Hf3MoN6 (P2, monoclinic)
functional: ML-DFT-HSE06
high-frequency dielectric constant: 9.5

GdScAl2O6 (Pmn21, orthorhombic)
functional: ML-DFT-HSE06
high-frequency dielectric constant: 3.88

LiSc2NbSnO8 (I41/amd)
functional: ML-DFT-HSE06
high-frequency dielectric constant: 3.87

Ba8Sb4TeS (I-42d)
functional: ML-DFT-HSE06
high-frequency dielectric constant: 7.78